Learned estimates of DFT results for materials that may not exist

At the ML-DFT-r2SCAN level, the (10-1) surface plane of LiWO2 in P-1 shows an E_surf of 1.10 J m-2.

At the ML-DFT-HSE06 level, Hg3Sb2O2F12 in R-3m shows a predicted electronic band gap of 3.15 eV.

At the ML model of a dielectric-dependent hybrid + spin-orbit coupling level, CaZrO3/Sr0.5Pb0.5TiO3, (001) orientation, at the in-plane lattice constant of SrHfO3 (remark: this method failed a lab check) shows a conduction-band offset (Sr0.5Pb0.5TiO3 minus CaZrO3) of -2.10 eV.

At the ML-r2SCAN with HSE06 band edges level, the Ca2N–ZnS (001) interface (remark: this method failed a lab check) shows a φ_Bn of 0.70 eV.

At the ML-DFT-r2SCAN level, Sr8Mg7ZnO16 in R-3m (remark: without LO-TO splitting) shows a highest optical phonon frequency at Γ of 600 cm-1.

According to an ML model of a dielectric-dependent hybrid + spin-orbit coupling, Ba0.5Pb0.5SnO3/Ca0.5Pb0.5Hf0.75Ti0.25O3, (001) orientation, at the in-plane lattice constant of LaScO3 (remark: this method failed a lab check) has a valence-band offset (Ba0.5Pb0.5SnO3 minus Ca0.5Pb0.5Hf0.75Ti0.25O3) of -1.07 eV.

At the ML-DFT-PBEsol level, the (10-14) surface of V3Mo in R-3m shows an E_vac − E_F of 4.01 eV.

At the ML-r2SCAN with HSE06 band edges level, the Pt2Ge–ZnO (0001) interface (remark: this method failed a lab check) shows a φ_Bn of 0.38 eV.

According to ML-DFT-r2SCAN, Zr2Zn2C in R-3m has a modulus of rigidity of 48.6 GPa.

At the ML-DFT-r2SCAN level, crystalline Cr3Pt on amorphous HfO2 (remark: a learned potential made the glass) shows an unrelaxed W_sep of 2.98 J m-2.

According to ML-DFT-r2SCAN, Sc6TiZn7Ni2 in Amm2 has a formation enthalpy of -0.37 eV/atom.

At the ML-r2SCAN+rVV10 level, KRb2Sb2PbBr11 in P1 shows an electron band mass of 0.75 mₑ.

At the ML-r2SCAN+rVV10 with HSE06 band edges level, a CoSi (100) contact to AlAs (110), coincidence cell 3 (remark: this method failed a lab check) shows a φ_Bn of 0.96 eV.

At the ML-r2SCAN with HSE06 band edges level, the RhPb–InP (001) interface (remark: this method failed a lab check) shows a φ_Bn of 0.40 eV.

At the ML-DFT-r2SCAN level, NaTa4O8 in Cm shows a modulus of rigidity of 99 GPa.

At the ML-DFT-r2SCAN level, the (100) surface plane of rhodium monoboride in Pnma shows an E_vac − E_F of 4.74 eV.

At the ML-RPBE level, the (011) surface plane of MnAmTe in C2 shows an energy of hydrogen adsorption with the revised Perdew–Burke–Ernzerhof (RPBE) functional of -0.36 eV.

According to ML-r2SCAN+rVV10, the 1L-α-In2Se3 (octahedral In down)/NbN (100) interface has an unrelaxed work of adhesion of 1.88 J m-2.

At the ML-DFT-r2SCAN level, GeO2-SiO2 glass (48 mol% SiO2, balance GeO2) (remark: a learned potential made the glass) shows a static relative permittivity ε_r of 4.63.

At the ML-DFT-r2SCAN level, MnMoO4 in P21/c shows a modulus of rigidity of 27.5 GPa.

At the ML-HSE06 + spin-orbit coupling level, Al0.9375Ga0.0625As/Al0.5Ga0.5As0.4375P0.5625 on GaAs(001) (remark: this method failed a lab check) shows a conduction-band offset (Al0.5Ga0.5As0.4375P0.5625 minus Al0.9375Ga0.0625As) of -0.05 eV.

According to ML-r2SCAN+rVV10 with HSE06 band edges, monolayer WSi2N4 on Nb(110) (remark: this method failed a lab check) has a φ_Bn of 0.53 eV.

At the ML-DFT-r2SCAN level, the (010) surface plane of monoclinic indium niobate shows an E_vac − E_VBM of 7.26 eV.

According to ML-DFT-r2SCAN, the EuSi2–GaN (10-10) interface has a γ_int of 0.74 J m-2.